* HgGa2I6 (C2/c): ML-r2SCAN elastic constant (C11) 15 GPa
* Mg12Ga3Cu6Ag5 (C2/c): ML-r2SCAN elastic constant (C11) 130 GPa
* K2MnTc6Cl18 (C2): ML-r²SCAN+U elastic constant (C11) 38 GPa
* Ni3(AsO4)2 (P-1): ML-r²SCAN+U elastic constant (C11) 205 GPa
* CaNd2ZnSe3S2 (Cc): ML-r²SCAN+rVV10 and r²SCAN elastic constant (C11) 109 GPa
* NiInTiS4 (Imma): ML-r2SCAN elastic constant (C11) 130 GPa
* NiTi2O5 (Cmcm): ML-r2SCAN elastic constant (C11) 292 GPa
* Na4Sr2LaRhPb2O9 (P2_1/c): ML-r2SCAN elastic constant (C11) 127 GPa
* PbPd2F6 (I4/mmm): ML-r2SCAN elastic constant (C11) 119 GPa
* Hf4GePRh2 (P-6m2): ML-r2SCAN elastic constant (C11) 231 GPa
* SnHfRuRh (F-43m): ML-r2SCAN elastic constant (C11) 260 GPa
* Ca2SrSbAs (Cmc21): ML-r²SCAN+rVV10 and r²SCAN elastic constant (C11) 81 GPa